Estimated by a model fitted to DFT

1. c-BN, Fe interstitial beside Ga substituting for N: surrogate HSE06 (remark: shallow levels aren't counted) +2/+1 charge-state transition energy above the VBM 1.31 eV
2. Hf0.5Zr0.5O2 in hafnia's polar orthorhombic form, with Hf and Zr in alternate (001) planes, single S atom replacing O and one Cu atom in an interstitial position side by side: ML-estimated HSE06 (remark: shallow levels aren't counted) +4/+2 level relative to the VBM 1.7 eV
3. monoclinic ZrO2, barium on the zirconium site next to gallium on the zirconium site: ML-predicted HSE06 (remark: shallow levels aren't counted) transition level above valence band (-1/-3) 2.21 eV
4. quartz-type GeO2, Ga_Ge-P_Ge pair: estimated HSE06 (remark: shallow levels aren't counted) position of the +1/0 level above the VBM 0.72 eV
5. 4H-SiC (P63mc), Bi on C's site next to Cd on Si's site: ML-predicted HSE06 (remark: shallow levels aren't counted) location of ε(0/-1) above the valence band edge 1.52 eV
6. diamond, P in place of one C atom next to interstitial H: estimated HSE06 (remark: shallow levels aren't counted) transition level above valence band (+2/+1) 0.53 eV
7. monoclinic HfO2 (P21/c), F on O's site next to Re on Hf's site: ML-predicted HSE06 (remark: shallow levels aren't counted) E(+2/+1) − E_VBM 3.37 eV
8. MgO (Fm-3m), F on the O sublattice with Fe at a site normally held by Mg as its nearest neighbour: estimated HSE06 (remark: shallow levels aren't counted) thermodynamic charge transition level (+2/+1) from the valence band 2.72 eV